# Neural-network predictions

- cubic Ba<sub>4</sub>PdSe<sub>3</sub> (Pm-3m): ML-r2SCAN+rVV10 widest phonon gap 0 cm-1
- orthorhombic K<sub>2</sub>MgH<sub>4</sub> (Pnma): ML-DFT-r2SCAN widest phonon gap 478 cm-1